Learned estimates of DFT results for real and hypothetical materials (not first-principles results).

1. PdPt5 intermetallic (P4/mmm): ML-r²SCAN incompressibility 255 GPa
2. potassium sodium hafnium oxide (KNa3Hf2O6) (P6_3/mcm), Va_K defect: ML-HSE06 (remark: further charges may be stable) (0/−) acceptor level above the valence band 0.67 eV
3. junction between BaHf0.5Ti0.5O3 and PbTiO3 on SrTiO3(001): an ML model of a dielectric-dependent hybrid + SOC (remark: this method failed a lab check) ΔE_c (PbTiO3 relative to BaHf0.5Ti0.5O3) -0.73 eV
4. Pd4Pt3 intermetallic (R-3m): ML-r²SCAN heat of formation -0.01 eV atom⁻¹
5. cesium cadmium antimonide (CsCdSb) (P4/nmm), Va_Cs defect: ML-HSE06 (remark: further charges may be stable) (0/−) acceptor level above the valence band 0.05 eV
6. Al2GeO4 (Pnma): ML-r²SCAN incompressibility 147 GPa
7. zirconium in titanium at 800 K: ML-r²SCAN free energy of grain boundary segregation -0.16 eV
8. KMn3Cl8 (C2/m): ML-r2SCAN+U+rVV10 predicted bandgap energy 0.04 eV
9. Ti5Al2Fe2W2 (P3): ML-r²SCAN plasma energy ħω_p 1.97 eV
10. Tl(0001)/rutile-type MgF2(110) interface: ML-r2SCAN+rVV10 with HSE06 band edges Schottky barrier to the conduction band 2.09 eV
11. Y2MnInC (P4/mmm), Y migration by the vacancy mechanism, path: the easiest: ML-r2SCAN on a learned potential's paths E_mig 1.58 eV
12. AlN(000-1)/V5Si3 interface: ML-r2SCAN with HSE06 band edges (remark: this method failed a lab check) Schottky barrier to the conduction band 2.56 eV
13. chromium titanium vanadium oxide (CrTiV2O10) (P-4m2), vanadium-on-Cr antisite, optimal growth conditions for forming the defect: ML-r2SCAN with HSE06 band edges (remark: further charges may be stable) defect formation energy with E_F halfway between the VBM and CBM 0.79 eV
14. MgNiCrIrTeO8 (0 0 1) (P2_1): ML-r²SCAN ionization potential (IP) 5.03 eV
15. K2NaPaO4 (P2/m), neutral Na vacancy, Na-rich: ML-r²SCAN energy of formation 4.15 eV
16. thallium silver sulfide (TlAgS) (Pnma), Ag_i defect: ML-HSE06 (remark: further charges may be stable) (+/0) donor level above the valence band 1.23 eV